Surrogate-model predictions

Q: What does ML-r2SCAN+rVV10 give for the Ta4AlC3(0001)/Li2S(111) interface (remark: this method failed a lab check: work of separation)?
A: The work of interfacial separation is 0.8 J m-2.